Q: What does ML-r2SCAN+rVV10 give for a neutral Au vacancy (VAu) in AsAuRb$_{2}$ [Cmcm, no. 63] (Au-rich)?
A: The formation energy is 1.43 eV.

Task: estimate the ML-r2SCAN result for a neutral O vacancy (VO) in Ac$_{2}$O$_{7}$Re$_{2}$ [Fd$\bar{3}$m, no. 227] (O-rich).
Answer: formation energy 5.02 eV

Task: estimate the ML-r2SCAN result for a neutral Ni vacancy (VNi) in Ni$_{5}$Tl$_{3}$ [Cmcm, no. 63] (Ni-rich).
Answer: formation energy -0.11 eV

Q: What does ML-r2SCAN give for a neutral S vacancy (Vac$_{S}$) in S$_{8}$V$_{4}$Y [R$\bar{3}$m, no. 166] (S-rich)?
A: The formation energy is 2.56 eV.

Q: What does ML-r2SCAN give for a neutral O vacancy in Ca3CdTe4O16 [P2] (O-rich)?
A: The formation energy is 1.87 eV.

Q: What does ML-r2SCAN give for a neutral Ru vacancy (VRu) in Fe$_{3}$RuTa$_{4}$ [P4/mmm, no. 123] (Ru-rich)?
A: The formation energy is 2.47 eV.

Task: estimate the ML-r2SCAN result for a neutral N vacancy (VN) in MoN$_{2}$Zn [P6$_{3}$mc, no. 186] (N-rich).
Answer: formation energy 2.60 eV

Q: What does ML-r2SCAN give for a neutral Co vacancy (VCo) in CoPt$_{2}$ [Pnma, no. 62] (Co-rich)?
A: The formation energy is 1.33 eV.

Q: What does ML-r2SCAN give for a neutral Au vacancy (VAu) in AlAu$_{2}$Ga$_{3}$ [Pn$\bar{3}$m, no. 224] (Au-rich)?
A: The formation energy is 1.63 eV.

Task: estimate the ML-r2SCAN+rVV10 result for a neutral Se vacancy in Cd3Se2O [Cc] (Se-rich).
Answer: formation energy 2.28 eV

Q: What does ML-r2SCAN give for a neutral Ta vacancy (VTa) in Nb$_{5}$Ta$_{6}$W [Immm, no. 71] (Ta-rich)?
A: The formation energy is 3.15 eV.

Task: estimate the ML-r2SCAN result for a neutral Cu vacancy in NiCuAl2 [Cmme] (Cu-rich).
Answer: formation energy 0.39 eV

Q: What does ML-r2SCAN give for a neutral O vacancy (VO) in AgAlO$_{2}$ [R$\bar{3}$m, no. 166] (O-rich)?
A: The formation energy is 5.05 eV.

Q: What does ML-r2SCAN give for a neutral S vacancy in Rb2CdSn2S4 [Iba2] (S-rich)?
A: The formation energy is 2.21 eV.

Q: What does ML-r2SCANh give for a neutral Ge vacancy (VGe) in GeNi$_{2}$Sb [Pmmn, no. 59] (Ge-rich)?
A: The formation energy is 1.64 eV.

Task: estimate the ML-r2SCANh result for a neutral Se vacancy in LiLuSe2 [P4bm] (Se-rich).
Answer: formation energy 4.74 eV

Q: What does ML-r2SCAN give for a neutral N vacancy in Ge4SiN2 [Cmcm] (N-rich)?
A: The formation energy is 2.59 eV.

Q: What does ML-r2SCAN give for a neutral S vacancy in Ba2SrCrS5 [P-31m] (S-rich)?
A: The formation energy is 0.97 eV.

Q: What does ML-r2SCAN give for a neutral C vacancy (VC) in C$_{2}$SbY$_{4}$ [Cmcm, no. 63] (C-rich)?
A: The formation energy is 1.25 eV.

Q: What does ML-r2SCAN give for a neutral Pb vacancy (VPb) in O$_{10}$Pb$_{2}$Sr$_{2}$Ti$_{3}$ [Fmm2, no. 42] (Pb-rich)?
A: The formation energy is 4.34 eV.

Q: What does ML-r2SCAN give for a neutral N vacancy in Ga3AlN4 [P1] (N-rich)?
A: The formation energy is 4.28 eV.

Q: What does ML-r2SCAN give for a neutral Fe vacancy in WFeB [Pnma] (Fe-rich)?
A: The formation energy is 2.01 eV.

Q: What does ML-r2SCAN give for a neutral Ca vacancy in Tl2CaSe2 [P-3m1] (Ca-rich)?
A: The formation energy is 4.97 eV.

Task: estimate the ML-r2SCAN result for a neutral Ga vacancy (VGa) in Ga$_{4}$RaS$_{7}$ [P6$_{3}$/m, no. 176] (Ga-rich).
Answer: formation energy 4.28 eV

Task: estimate the ML-r2SCAN result for a neutral Ti vacancy (VTi) in C$_{8}$LuTi$_{7}$ [Fm$\bar{3}$m, no. 225] (Ti-rich).
Answer: formation energy 7.29 eV

Task: estimate the ML-r2SCAN result for a neutral O vacancy (VO) in Fe$_{2}$Ir$_{2}$O$_{7}$ [Fd$\bar{3}$m, no. 227] (O-rich).
Answer: formation energy 2.46 eV

Q: What does ML-r2SCAN+rVV10 give for a neutral Sb vacancy in CsSbTe2 [R-3m] (Sb-rich)?
A: The formation energy is 2.15 eV.

Task: estimate the ML-r2SCAN result for a neutral Ta vacancy (VTa) in NdO$_{19}$Ta$_{7}$ [P$\bar{6}$c2, no. 188] (Ta-rich).
Answer: formation energy 15.34 eV

Q: What does ML-r2SCAN give for a neutral O vacancy (VO) in CaLi$_{3}$O$_{12}$Ta$_{2}$Ti$_{2}$ [Pn$\bar{3}$, no. 201] (O-rich)?
A: The formation energy is -0.19 eV.

Q: What does ML-r2SCAN give for a neutral O vacancy in Sr4Sb2O7 [P21/c] (O-rich)?
A: The formation energy is 3.88 eV.

Task: estimate the ML-r2SCAN result for a neutral In vacancy in Mg8In [I4/mmm] (In-rich).
Answer: formation energy 1.39 eV

Task: estimate the ML-r2SCAN+rVV10 result for a neutral O vacancy (VO) in BaBi$_{2}$O$_{4}$ [R$\bar{3}$m, no. 166] (O-rich).
Answer: formation energy 3.23 eV